cubic titanium nitride (100) on top of tetragonal copper indium diselenide (101) was studied in ML-r2SCAN+rVV10 with HSE06 band edges (remark: this method failed a lab check), where its n-SBH equals 0.03 eV.